Estimated by a model fitted to DFT

film of LaSe(100) on tetragonal YSi2(101) by ML-r2SCAN+rVV10 => W_sep 1.33 J/m^2
I-42d AgAlSe2(103) on F-43m InP(110) by ML-r2SCAN+rVV10 => W_sep 0.7 J/m^2
P6/mmm HfB2(0001) on P63/mmc AlTi4N3(0001) by ML-r2SCAN+rVV10 => W_sep 8.84 J/m^2
film of MgWO4(110) on Lu2Ti2O7(100) by ML-r2SCAN+rVV10 => W_sep 1.15 J/m^2
film of NiSi(111) on Cu2CdSnTe4(001) by ML-r2SCAN+rVV10 (remark: this method failed a lab check: work of separation) => W_sep 1.5 J/m^2
Ag(001) on Ti-ended Ti5Si3(10−11) (Mn5Si3 structure) by ML-r2SCAN+rVV10 (remark: this method has passed no lab check, and failed one on pairs that react) => W_sep 2.67 J/m^2
Pm-3m LaPd3(100) on P-1 Nb2Se9(001) by ML-r2SCAN+rVV10 (remark: this method failed a lab check: work of separation) => W_sep 2.31 J/m^2
film of CuS2(110) on Y2C3(110) by ML-r2SCAN+rVV10 => W_sep 3.24 J/m^2
Pm-3m YbHg(110) on I4/mmm TiAl3(101) by ML-r2SCAN+rVV10 => W_sep 2.31 J/m^2
film of Mg(10-10) on VRh3(100) by ML-r2SCAN+rVV10 => W_sep 3.45 J/m^2
film of TaAs(001) on W2C(010) by ML-r2SCAN+rVV10 => W_sep 4.67 J/m^2
Pt(111) on Ta-ended TaN(0001) (tungsten carbide structure) by ML-r2SCAN+rVV10 (remark: this method has passed no lab check, and failed one on pairs that react) => W_sep 6.36 J/m^2
film of Ir(100) on AlF3(01-12) by ML-r2SCAN+rVV10 (remark: this method failed a lab check: work of separation) => W_sep 0.42 J/m^2
P63/mmc Re(10-11) on Fm-3m YN(100) by ML-r2SCAN+rVV10 (remark: this method failed a lab check: work of separation) => W_sep 2.41 J/m^2
film of AuSn4(010) on ScNi2(100) by ML-r2SCAN+rVV10 => W_sep 2.7 J/m^2
Fm-3m Co2FeAl(100) on P-3m1 Ba3MgNb2O9(01-11) by ML-r2SCAN+rVV10 (remark: this method failed a lab check: work of separation) => W_sep 3.2 J/m^2